Estimated by a model fitted to DFT

Calculations on tetragonal PrSF(001) with a cubic PbTe(111) overlayer with estimated r2SCAN+rVV10 yield an ideal work of separation (W_sep) of 0.33 J/m^2.

With estimated r2SCAN+rVV10, we obtain for a Mg(0001) coating on FeB-type ZrSi(111) (remark: this method has passed no lab check, and failed one on pairs that react) a separation work of 1.82 J/m^2.